Surrogate-model predictions

| Compound | Space group | System | Method | Result |
|---|---|---|---|---|
| wurtzite gallium(III) nitride | P6<sub>3</sub>mc | Hf<sub>Ga</sub>–Ga<sub>i</sub> center | ML-HSE06 | pair binding energy for E<sub>F</sub> at midgap (energy cost of separating the pair) -0.89 eV |
| monoclinic hafnia | - | Lu<sub>Hf</sub>–Ni<sub>i</sub> center | surrogate HSE06 | pair binding energy for (Lu<sub>Hf</sub>-Ni<sub>i</sub>)<sup>•</sup> formed from Lu<sub>Hf</sub>′ + Ni<sub>i</sub><sup>••</sup> (energy cost of separating the pair) 0.68 eV |
| 4H-silicon carbide | P6<sub>3</sub>mc | cobalt hopping between interstitial positions, neutral | ML-estimated r²SCAN | migration barrier 1.45 eV |
| diamond-cubic silicon | Fd-3m | barium hopping between interstitial positions, +2 charge state | ML-estimated HSE06 | migration barrier 1.35 eV |